compound, symmetry, case, functional, remark, result
"cubic ZnS(110)/hexagonal Na3P(10-10), lattice match 2", -, -, ML-r2SCAN+rVV10 with HSE06 band edges, -, valence band step from Na3P to ZnS -1.79 eV
AlN(10-10) with a LaCu2 overlayer, -, -, ML-r2SCAN with HSE06 band edges, this method failed a lab check, electron Schottky barrier 2.75 eV
Al5Sb4P, I-4, -, ML-r²SCAN, -, bulk modulus 61 GPa
Sc4InGe3, Pmma, -, ML-r²SCAN, -, ħω_p 2.80 eV
C12H14Cl2S2Zn, C2/c, -, ML-r2SCAN+rVV10, -, CBM effective mass 3.7 m_0
BaMg2As2, Fddd, (001) surface, ML-RPBE, -, E_ads(N) from RPBE 1.23 eV
Cd2CoTeO6, P21/c, -, ML-r²SCAN, -, CBM effective mass 0.271 m_0
InWO4, P-1, (100) surface, ML-RPBE, -, E_ads(H) from RPBE 0.70 eV
BaGa2, P63/mmc, -, ML-r²SCAN, -, electrical resistivity at 300 K 70 μΩ-cm
W6Mo3Cr, P21/m, (100) surface, ML-r²SCAN, -, work function 4.06 eV
Tl2Au4Se3, Pmmn, -, ML-GGA-PBEsol, -, predicted band gap E_g 0.30 eV
Sr2ZnBiP, P21/m, Li atom occupying a Zn lattice site (LiZn), ML-HSE06, further charges may be stable, acceptor level (-/0) above E_v 0.00 eV
amorphous Y45Al35Si20 oxynitride with 42% N, -, -, ML-r²SCAN, a learned potential made the glass, ε_s 14.3
Li3HfAl3Sn2S12, P4/mbm, (110) surface, ML-r2SCAN+rVV10, -, valence band maximum below the vacuum level 5.85 eV
Mn2Cu3Ag17Se15, C2/m, -, "ML-r2SCAN, quasi-harmonic to first order", -, mean linear thermal expansion coefficient at 300 K from r2SCAN 18.4 10⁻⁶/K
MgZn3In4As4Se4, Ibca, -, ML-HSE06, -, predicted band gap E_g 1.01 eV